compound	space group	case	theory	remark	result
Te0.46Nb0.44Si0.1Ox glass	-	-	ML-r2SCAN with HSE06's shift	a learned potential made the glass; this method failed a lab check	estimated Tauc gap 3.8 eV
Te–S glass (28 at.% Te and 72 at.% S)	-	-	ML-r2SCAN+D3	a learned potential made the glass	formation energy 0.1 eV/atom
P-62m TaN(11-20) on P-43m Cu3NbS4(110)	-	-	ML-r2SCAN+rVV10 with HSE06 band edges	this method failed a lab check	electron barrier 1.8 eV
Th7TiN8H8 (110) surface	F-43m	-	ML-DFT-r2SCAN	-	ionization potential 3.8 eV
BaIr6Ge3In	P-6m2	-	ML-DFT-r2SCAN	-	estimated band gap 0.0 eV
Ta6Ge3P12O50	P21	temperature: 300	ML-DFT-r2SCAN	-	mean lattice thermal conductivity with one isotope of each element at 300 K by the Boltzmann equation in r2SCAN 1.2 W/(m K)
tetragonal SnCdP₂	I-42d, tetragonal	Ho incorporated on the Sn sublattice, in the growth that favours it most	ML-r2SCAN+rVV10 with HSE06 band edges	further charges may be stable	formation energy with Fermi level in mid gap 2.0 eV
Fe2PtSe4O17	Fdd2	calculated at 300 K	ML-r2SCAN+U	-	isotopically pure lattice thermal conductivity 1.4 W/(m K)
Si0.71875Ge0.28125/Ge on Si0.71875Ge0.28125(001)	-	-	ML-HSE06 + spin-orbit coupling	this method failed a lab check	electron barrier from the first layer into the second 0.3 eV
La6GaSn2	P-62m	(11-21) surface	ML-DFT-r2SCAN	-	adsorption energy of O by r2SCAN -3.7 eV
Cs8Bi16Pt7WO48	P21/m	-	ML-r2SCAN+U	-	hole mass 5 m_e
glassy W–Co–Zr (57 at.% W, 27 at.% Co and 16 at.% Zr)	-	-	ML-DFT-r2SCAN	a learned potential made the glass	density 14.4 g/cm³
Cs2VBr4Cl2	Fmmm	-	ML-r2SCAN+U+rVV10	-	hole mass 2.2 m_e
Pt3Sn(111) on N-ended Ta2N(−12−11) (ε-Fe2N structure)	-	-	ML-r2SCAN+rVV10	this method failed a lab check	work of separation 3.4 J/m²
Ca5Al6	Cmmm	(001) surface	ML-DFT-r2SCAN	-	work function 3.1 eV
Fr2Cl5	P-1	-	ML-DFT-r2SCAN	-	estimated band gap 2.4 eV
Mn7(HAsO4)4(AsO4)2	P-1	-	ML-r2SCAN+U	-	hole mass 14 m_e
AsS2	C222	-	ML-r2SCAN+rVV10	-	hole mass 1.1 m_e
TaRu on top of 6H-SiC(000-1)	-	-	ML-r2SCAN with HSE06 band edges	this method failed a lab check	electron barrier 1.0 eV
trigonal BeF2(10-11) covered by hexagonal Hf2S(0001)	-	-	ML-r2SCAN+rVV10 with HSE06 band edges	this method failed a lab check	electron barrier 3.0 eV
Mg2Mn4Si3Ru3	F-43m	-	ML-DFT-r2SCAN	-	shear modulus 71 GPa
CaAl12O19	P63/mmc	-	ML-DFT-HSE06	-	electronic permittivity 3.0
Al3GaN4	Cm	N_Ga defect	ML-DD-RSH-CAM	further charges may be stable	transition level above valence band (+1/0) 2.7 eV
SrSi4O9	P321	-	ML-DFT-r2SCAN	-	mean linear thermal expansion at 300 K 5 ppm/K